{"compound": "CV6O12", "space_group": "R-3", "system": "(10-11) surface", "method": "ML-r2SCAN", "work function Φ [eV]": 5.65}
{"compound": "crystalline AlIr/amorphous Al2O3 interface", "method": "ML-r2SCAN", "remark": "a learned potential made the glass", "unrelaxed interfacial separation energy per unit area [J/m2]": 2.40}
{"compound": "amorphous Ta2O5–Al2O3–SrO (56.1 mol% Ta2O5, 19.3 mol% Al2O3, 24.6 mol% SrO)", "method": "ML-r2SCAN", "remark": "a learned potential made the glass", "static dielectric constant": 14.8}
{"compound": "Ga(010)/LaScO3(100) interface", "method": "ML-r2SCAN+rVV10 with HSE06 band edges", "n-SBH [eV]": 2.13}
{"compound": "InGd3O6", "space_group": "#5", "method": "ML-DD-RSH-CAM with spin-orbit coupling", "estimated band-gap energy [eV]": 5.68}
{"compound": "LaAl0.25Y0.75O3/LaAl0.25Lu0.75O3 on SrSnO3(001)", "method": "an ML model of a dielectric-dependent hybrid + spin-orbit coupling", "remark": "this method failed a lab check", "barrier height for holes going from the first layer to the second layer [eV]": -0.34}
{"compound": "Hf2ZnSi2", "space_group": "C2/m", "method": "ML-r2SCAN", "shear modulus [GPa]": 87}
{"compound": "(0001) Na8SnO6 surface", "space_group": "#148", "method": "ML-r2SCAN+U+rVV10", "ionization energy [eV]": 3.11}